BeAu2SnSeS3 in P1 by ML-r²SCAN+rVV10 and r²SCAN -> strongest infrared line 475 cm-1